Estimated by a model fitted to DFT

Task: estimate the estimated r²SCAN result for the B–vacancy pair moving on the Ni sublattice in orthorhombic NiSi.
Answer: migration barrier 2.01 eV

Task: estimate the estimated HSE result for the W-Li pair (W_Mo–Liᵢ) in 2H-MoS₂ in P6₃/mmc.
Answer: pairing energy (neutral pair from neutral constituents, > 0 is attractive) -0.13 eV

Task: estimate the estimated HSE result for Al on In's site next to Cl on P's site in zinc-blende InP in F-43m (remark: shallow levels aren't counted).
Answer: E_CBM - E(+/2+) 0.28 eV

Task: estimate the estimated HSE result for Be on Al's site next to Ta on Al's site in wurtzite AlN in P63mc.
Answer: pairing energy ((Be_Al–Ta_Al)⁻ from Be_Al⁻ + Ta_Al⁰, > 0 is attractive) 0.22 eV